Surrogate-model predictions

When an YP(100) [Fm-3m]/LaSeF(10-10) [P6_3/mmc] junction is calculated with ML-predicted r²SCAN+rVV10 (remark: this method failed a lab check: work of separation), the work of separation W_sep is 0.9 J m⁻².

When a Cu2SnTe3(010) [Imm2]/TaC(100) [Fm-3m] junction is calculated with ML-predicted r²SCAN+rVV10, the work of separation W_sep is 0.79 J m⁻².